Within ML-r2SCAN+rVV10, Al0.61N0.17H0.15Y0.07 glass (ρ = 2.296 g/cm³) (remark: a learned potential made the glass) is found to have a Young's modulus of 117 GPa.

Within ML-r2SCAN+rVV10 with HSE06 band edges, the P-3m1 ZrS2(0001)/F-43m AlSb(100) heterojunction is found to have a valence offset (film less substrate) of -1.07 eV.

La on Hg's site in Mg2HgMnS4 (I-42m) (in the growth that favours it most) was studied in ML-r2SCAN with HSE06 band edges (remark: further charges may be stable), where its formation energy with Fermi level in mid gap equals 1.25 eV.

a film of crystalline CdOs on ZrO2 was studied in ML-r2SCAN (remark: a learned potential made the glass), where its unrelaxed work of separation equals 1.36 J/m².